Estimates for ideal, clean interfaces

compound; method; remark; work per unit area to separate the interface into two free surfaces [J/m2]
cubic YB12 (110) on top of hexagonal V2AlC (0001); estimated r²SCAN+rVV10; -; 5.24
Cmcm ZrSi2(021) on P6222 NbGe2(10-11); estimated r²SCAN+rVV10; -; 2.61
rhombohedral HgIn (01-12) on top of hexagonal Mo2GaC (10-10); estimated r²SCAN+rVV10; -; 1.51
hexagonal Ru (0001) on top of orthorhombic ZnSb (001); estimated r²SCAN+rVV10; this method failed a lab check: work of separation; 2.49
hexagonal Cd (10-11) on top of cubic AlAs (110); estimated r²SCAN+rVV10; this method failed a lab check: work of separation; 0.79
cubic Mo3Ge (111) on top of tetragonal Ti2N (110); estimated r²SCAN+rVV10; -; 4.72
orthorhombic CaAg (010) on top of cubic Pt (110); estimated r²SCAN+rVV10; -; 3.8
hexagonal Ti3AlC2 (0001) on top of cubic LaRh2 (100); estimated r²SCAN+rVV10; -; 4.01